Approximate values from a learned model for possibly hypothetical materials (not calculations).

[ML-r²SCAN+rVV10] a-Sn0.62W0.21Ga0.17O2.125 (remark: a learned potential made the glass): ΔEf = -1.9 eV/atom
[ML-r²SCAN+rVV10] a-Ga0.44Ba0.31Si0.13Al0.12O1.41 (remark: a learned potential made the glass): ΔEf = -2.7 eV/atom
[ML-r²SCAN+rVV10] a-Ge0.15Te0.49Se0.14S0.22 (remark: a learned potential made the glass): ΔEf = 0.0 eV/atom
[ML-r²SCAN+rVV10] amorphous silicon tungsten oxynitride (W/(Si+W) = 0.05, N/(N+O) = 0.35) (remark: a learned potential made the glass): ΔEf = -2.2 eV/atom
[ML-r²SCAN+rVV10] amorphous Ta94Y6 oxide (remark: a learned potential made the glass): ΔEf = -3.1 eV/atom
[ML-r²SCAN+rVV10] a-Ge0.29Sb0.07Te0.32Se0.32 (remark: a learned potential made the glass): ΔEf = -0.1 eV/atom
[ML-r²SCAN+rVV10] amorphous Bi72Ba28 oxide (remark: a learned potential made the glass): ΔEf = -1.7 eV/atom
[ML-r²SCAN+rVV10] amorphous B60Al40 oxynitride with 22% N (remark: a learned potential made the glass): ΔEf = -2.4 eV/atom